# Estimates from a network trained on simulations for real and hypothetical materials (not first-principles results)

[ML-r²SCAN with HSE06 band edges] CaAl4Si2O11 (Cc), interstitial O (remark: further charges may be stable): trap level Et − Ev (+/0) = 1.2 eV
[ML-r²SCAN with HSE06 band edges] Sr2HfGeO6 (I41/amd), Hf on O's site (remark: further charges may be stable): trap level Et − Ev (+/0) = 4.0 eV
[ML-HSE] SrGa2O4 (I-4), O vacancy (remark: further charges may be stable): trap level Et − Ev (+/0) = 2.6 eV
[ML-r²SCAN+rVV10 with HSE06 band edges] Er2MgSe4 (Fd-3m), Fe on Se's site (remark: further charges may be stable; 4f levels left out): trap level Et − Ev (+/0) = 1.4 eV